Surrogate-model predictions

zinc-blende GaAs, Fe at an interstitial site adjacent to Ca on the Ga sublattice
functional: ML-predicted HSE06
energy released by the reaction Ca_Ga(-1) + Fe_i(+1) + h⁺ → Ca_Ga–Fe_i(+1): 0.5 eV

rutile SnO2, Cd atom occupying a Sn site paired with Zn replacing a Sn atom
functional: ML-HSE06
binding energy associated with Cd_Sn(-1) + Zn_Sn(-1) → Cd_Sn–Zn_Sn(-2): 0.65 eV

zinc-blende CdTe [F-43m], nearest-neighbor pair of a Co_i interstitial and N in place of one Te atom
functional: ML-estimated HSE06
complex binding energy for total charge +1: 0.89 eV

wurtzite GaN, Na on Ga's site next to interstitial Ga
functional: ML-HSE06
binding energy (positive if they attract) (Na_Ga(-2) + Ga_i(+3) → Na_Ga–Ga_i(+1)): 4.83 eV

monoclinic HfO2 [P21/c], P in place of one O atom paired with Sc substituting for Hf
functional: ML-HSE06
association energy for P_O(+1) + Sc_Hf(-1) → P_O–Sc_Hf(0): 0.59 eV

zinc-blende GaP, Ba atom occupying a Ga site next to N replacing a P atom
functional: estimated HSE06
energy lowering upon pairing, Ba_Ga(-1) + N_P(0) → Ba_Ga–N_P(-1): 0.93 eV

wurtzite ZnO [P63mc], Cu on Zn's site next to interstitial vanadium (V, which isn't a vacancy)
functional: ML-DFT-HSE06
binding energy (positive if they attract) (between neutral defects): 1.08 eV

diamond cubic Si, Ga on Si's site next to Se on Si's site
functional: estimated HSE06
binding energy (positive if they attract) (Ga_Si(-1) + Se_Si(+2) → Ga_Si–Se_Si(+1)): 1.41 eV

cuprite Cu2O, substitutional As on the O site directly beside the Si_Cu substitutional defect
functional: ML-predicted HSE06
equilibrium binding energy at the conduction band's bottom: 0.45 eV

4H-SiC, N atom at an interstitial site beside a Mg_C substitution
functional: ML-estimated HSE06
binding energy (positive if they attract) (Mg_C(+2) + N_i(+1) → Mg_C–N_i(+3)): 1.63 eV

bixbyite In2O3, substitutional Si on the In site adjacent to the Lu-on-In substitution
functional: ML-predicted HSE06
binding energy with pair and constituents neutral: 0.16 eV

fluorite CeO2, vacant cerium site next to a F_i interstitial
functional: estimated HSE06
stabilization energy of the pair in v_Ce(0) + F_i(-1) → v_Ce–F_i(-1): 1.7 eV

MgO [Fm-3m], interstitial N atom adjacent to Cr at an interstitial site
functional: ML-estimated HSE06
fixed-charge binding energy for Cr_i(+1) + N_i(-1) → Cr_i–N_i(0): 1.28 eV

germanium, Zn_Ge-H_i pair
functional: ML-HSE06
binding energy (positive if they attract) (Fermi level at mid-gap): 1.1 eV

HfSiO4 [I41/amd], Ge_Hf-Lu_Si complex
functional: surrogate HSE06
binding energy of the +1 complex: 1.12 eV

2H-WSe2, Ba on W's site next to Si on W's site
functional: estimated HSE06
binding energy with pair and constituents neutral: 1.37 eV

bulk 2H-MoS2, 1NN complex of one W atom in place of a host Mo atom with Ag occupying one Mo site
functional: surrogate HSE06
binding energy of the neutral pair: -0.04 eV

tetragonal SrTiO3, Be_Sr-La_Ti pair
functional: surrogate HSE06
association energy for Be_Sr(+1) + La_Ti(+1) → Be_Sr–La_Ti(+2): 0.96 eV

monoclinic ZrO2 [P21/c], Na-on-Zr substitution paired with Si occupying one Zr site at nearest-neighbour distance
functional: surrogate HSE06
energy released by the reaction Na_Zr(-3) + Si_Zr(0) → Na_Zr–Si_Zr(-3): 0.92 eV

wurtzite AlN, Cl-on-N substitution paired with Zr at a site normally held by Al at nearest-neighbour distance
functional: ML-estimated HSE06
pair binding energy (Cl_N(+2) + Zr_Al(0) → Cl_N–Zr_Al(+2)): 0.5 eV

cubic Y2O3 [Ia-3], substitutional As on the O site and interstitial Na on neighbouring sites
functional: surrogate HSE06
energy gain upon As_O(+1) + Na_i(+1) → As_O–Na_i(+2): 0.1 eV

α-quartz SiO2, one Zr atom in place of a host Si atom next to one Na atom in place of a host Si atom
functional: surrogate HSE06
neutral-state association energy: 1.18 eV

zinc-blende ZnTe, carbon atom at an interstitial site beside carbon replacing a tellurium atom
functional: ML-estimated HSE06
pair binding energy at total charge 0: 3.26 eV

monoclinic Ga2O3, Mo substituting for Ga paired with a H_i interstitial
functional: estimated HSE06
fixed-charge binding energy (q = +4): -0.99 eV

zinc-blende SiGe [F-43m], indium on the germanium site next to silicon at a germanium site, an ordered alloy
functional: ML-estimated HSE06
charge-neutral pair binding energy: 0.04 eV

HfZrO4 [Pc], 1NN complex of one Ta atom in place of a host Hf atom with a single Mg atom replacing Zr, an ordered alloy
functional: ML-predicted HSE06
binding energy (positive if they attract) (Fermi level at mid-gap): 0.47 eV

α-Al2O3 [R-3c], nearest-neighbor pair of a Sn_Al substitution and nitrogen replacing an oxygen atom
functional: ML-predicted HSE06
binding energy (positive if they attract) (N_O(-1) + Sn_Al(+1) → N_O–Sn_Al(0)): 1.25 eV

anatase TiO2 [I41/amd], complex of the Fe-on-Ti substitution and S substituting for O at nearest-neighbour separation
functional: surrogate HSE06
binding energy (positive if they attract) (between neutral defects): 0.88 eV

crystalline InGaZnO4, with Ga and Zn ordered in rows, Hf on In's site next to P on O's site
functional: ML-predicted HSE06
binding energy (positive if they attract) (Hf_In(+1) + P_O(+5) → Hf_In–P_O(+6)): -1.35 eV